Approximate values from a learned model for known or invented materials (not calculations)

crystalline TaWN2 on amorphous zirconia by ML-DFT-r2SCAN (remark: a learned potential made the glass) → unrelaxed work of separation 1.37 J/m²
aluminum nitride (000-1) contacted by TaRh3 by ML-DFT-r2SCAN → interface energy 2.37 J/m²
La2SbTe6As3Ir3Pd4 in P3m1 by ML-DFT-r2SCAN → estimated band gap 0.00 eV
SnSF2 in P3121 by ML-r2SCAN+rVV10 → bulk modulus 24.3 GPa
S13Ge2 in C2/m by ML-DFT-r2SCAN → estimated band gap 2.24 eV
lithium yttrium manganese selenide (Li2YMnSe4) in P2/m, neutral Mn vacancy, in the manganese-rich limit by ML-r2SCAN+rVV10 → formation energy 3.37 eV
amorphous SiO2–HfO2 dielectric stack incorporating a layer of Y–Al–O with cation fractions of 75% Y and 25% Al by ML-DFT-r2SCAN (remark: a learned potential made the glass; this method failed a lab check; the HfO2 is largely crystalline) → threshold shift -0.288 V
amorphous Ge0.48S0.22Ga0.16Al0.14 by ML-r2SCAN+rVV10 (remark: a learned potential made the glass) → density 4.33 g/cm³
interface of La0.5Bi0.5ScO3 with BiGaO3, coherently strained to (001)-oriented Ba0.5Pb0.5HfO3 by an ML model of a dielectric-dependent hybrid + SOC (remark: this method failed a lab check) → hole barrier from the first layer into the second -0.22 eV
Sr2Pd(PO4)2 in C2/m by ML-DFT-r2SCAN → hole mass 5.5 m_e
CaF2 in Pnma, Se on F's site, in the growth that favours it most by ML-r2SCAN with HSE06 band edges (remark: further charges may be stable) → formation energy with Fermi level in mid gap 3.19 eV
CuPt2S4 in P2/m by ML-r2SCAN+rVV10 → mean lattice thermal conductivity with one isotope of each element at 300 K by the Boltzmann equation in r2SCAN 11.1 W/(m K)